crystal	space group	case	theory	remark	result
LaBN2	No. 2	-	ML-G0W0 with spin-orbit coupling	-	estimated energy gap 3.48 eV
Ca2ThN2 (calcium thorium nitride)	No. 187	(10-10) facet	ML-r2SCAN	-	surface energy per unit area 0.74 J/m^2
MoCoP2	Pnma	(210) surface	ML-r2SCAN	-	r2SCAN-calculated nitrogen adsorption energy ΔE_N -0.06 eV
film of strontium (111) on orthorhombic perovskite-structured calcium zirconate (001)	-	-	ML-r2SCAN+rVV10 with HSE06 band edges	-	electron barrier height 0.72 eV
non-crystalline Al0.55Si0.42Hf0.03OxNy (N/(N+O) = 0.3)	-	-	ML-r2SCAN	a learned potential made the glass	static dielectric constant 8.1
non-crystalline Nb0.36Hf0.35Al0.29OxNy (N/(N+O) = 0.15)	-	-	ML-r2SCAN+rVV10	a learned potential made the glass	density 6.30 g cm⁻³
non-crystalline Si0.52B0.48OxNy (N/(N+O) = 0.08)	-	-	ML-r2SCAN with HSE06's shift	a learned potential made the glass; this method failed a lab check	estimated Tauc optical gap 6.49 eV
Ti-V-W-Mn compound TiVWMn	No. 216	-	ML-r2SCAN	-	ħω_p 5.11 eV
Bi	R-3m	dilute Ni solute	ML-r2SCAN+rVV10	-	solution energy relative to the elemental solute 1.80 eV
Ti3Si3WS2O19	No. 6	-	ML-r2SCAN+D4	-	low-frequency dielectric constant 10.8
crystalline tungsten mononitride/a-ZrO2 stack, with 7 O/nm² at the interface	-	-	ML-r2SCAN	a learned potential made the glass; this method failed a lab check	effective metal work function 5.04 eV
RbB2F7 (11-1) surface	No. 5	-	ML-r2SCAN	-	IP 9.64 eV
Nb4La2Te11P2 (211) surface	No. 136	-	ML-RPBE	-	DFT-RPBE adsorption energy E_ads of N 0.40 eV
CeSeCl (013) surface	No. 62	from the bulk band edges	ML-r2SCAN+rVV10	-	IP 4.97 eV
La-Co-Ag compound La2Co2Ag	No. 65	-	ML-r2SCAN	-	E_f -0.07 eV per atom
Eu-Au-Al compound EuAu2Al2	No. 129	(001) facet	ML-r2SCAN	-	surface energy per unit area 1.27 J/m^2
In-Ga-Os-Ru compound In3Ga6Os2Ru	No. 1	(20-1) facet	ML-r2SCAN+rVV10	-	vacuum work function 4.39 eV
HgAg2GeTe4	No. 82	-	ML-r2SCAN	-	bulk modulus B 42.2 GPa
Ra7GaB6O18	No. 148	-	ML-r2SCAN	-	bulk modulus B 64 GPa
interface of LaAlxSc1−xO3 (x = 0.5) with SrxCa1−xZrO3 (x = 0.5) grown on KTaO3(001)	-	-	an ML model of a dielectric-dependent hybrid+SOC	this method failed a lab check	barrier height for electrons going from LaAl0.5Sc0.5O3 to Sr0.5Ca0.5ZrO3 -0.81 eV
C14H13ClO4	No. 1	V_H[0] defect, H-rich chemical potentials	ML-r2SCAN+rVV10	-	E_f 1.72 eV
Li-Hg-Pb compound Li2HgPb5	No. 63	-	ML-r2SCAN	-	bulk modulus B 34.4 GPa
Hf4Cr3Rb2Ge3O24	No. 5	-	ML-r2SCAN	without LO-TO splitting	top zone-centre optical mode 986 cm⁻¹
Al3Sc(111) on ZnO(11−20) (wurtzite structure)	-	-	ML-r2SCAN+rVV10	this method failed a lab check	ideal work of separation 1.76 J/m^2
Hf-Ti-Al compound Hf2TiAl	No. 123	(112) facet	ML-RPBE	-	RPBE Ead(OOH) 1.66 eV
OsLa2O2S3 (103) surface	No. 62	-	ML-r2SCAN+rVV10	-	IP 4.43 eV
non-crystalline PbO-doped ZrO2 (15 mol% PbO)	-	-	ML-r2SCAN+rVV10	a learned potential made the glass	formation energy E_f -3.41 eV per atom
LiWO3 (lithium tungsten oxide)	No. 204	V_O[0] defect, O-rich chemical potentials	ML-r2SCAN	-	E_f 5.80 eV
Na2V4AgClO8F8	P1	-	ML-r2SCAN	-	clamped-ion dielectric permittivity ε(∞) 3.84
Sc8As3Te4Zr	No. 166	-	ML-r2SCAN	-	ħω_p 2.81 eV
MoNi6Sb	P4/mmm	-	ML-r2SCAN	-	estimated energy gap 0.00 eV
KGdS2 (potassium gadolinium sulfide)	No. 166	(0001) facet	ML-r2SCAN	-	surface energy per unit area 0.54 J/m^2